Rough figures, taken from calculations and perturbed at random.

Based on approximate HSE06 hybrid DFT, the binding energy (positive if they attract) (between neutral defects) for a H_i-H_i pair in CuAu-I ordered In0.5Ga0.5As (#115, ordered arrangement of the alloy atoms) is estimated at 1.13 eV.
Next is an O_N-C_B pair in hexagonal BN, where approximate HSE06 hybrid DFT puts the binding energy (positive if they attract) (between neutral defects) at about 1.7 eV.
Modelling a Sc_Hf-La_Hf pair in ferroelectric orthorhombic HfO2 (remark: the host may rearrange around La_Hf–Sc_Hf(0)) with approximate HSE06 hybrid DFT, one finds that the binding energy (positive if they attract) (between neutral defects) is about 0.82 eV.
Based on approximate HSE06 hybrid DFT, the binding energy (positive if they attract) (between neutral defects) for an Y_Hf-Si_Hf pair in hafnon (HfSiO4) is estimated at about 1.39 eV.
The approximate HSE06 hybrid DFT functional places the binding energy (positive if they attract) (between neutral defects) for a S_Si-Al_Si pair in diamond cubic Si at about 2.09 eV.
What does approximate HSE06 hybrid DFT give for the binding energy (positive if they attract) (between neutral defects) of Be on Ga's site next to a vacancy of As in zinc-blende GaAs (F-43m) (remark: v_As can rearrange into a lower defect)? about 1.3 eV.
The binding energy (positive if they attract) (between neutral defects) that approximate HSE06 hybrid DFT assigns to Al on Ga's site next to Cl on O's site in beta-Ga2O3 (C2/m) is about -0.70 eV.
Approximate HSE06 hybrid DFT | B on Al's site next to Li on Al's site in wurtzite AlN (P63mc) | binding energy (positive if they attract) (between neutral defects) | 0.4 eV
For a F_i-Ga_In pair in bixbyite In2O3 (remark: Ga_In–F_i can rearrange into a lower defect; F_i can rearrange into a lower defect), approximate HSE06 hybrid DFT gives the binding energy (positive if they attract) (between neutral defects) as about 0.12 eV.
